Estimates, from a fitted model

Property summary for V0.92Bi0.184Sb0.736O4: ML-estimated volume modulus, 57 GPa.
RT ML-estimated compression modulus of F2: 5.4 gigapascals
For the model, Fm-3m TbP12 gets an ML-estimated bulk modulus of 54 GPa.
Recall: the ML-estimated bulk modulus of Nb1.66As2.34 is 121 GPa.